# Output of a DFT surrogate for possibly hypothetical materials (not first-principles results)

We ran ML-r2SCAN+rVV10 on W(110)/NbC(110) (remark: this method failed a lab check) and found that its interfacial work of separation is 5.23 J m-2.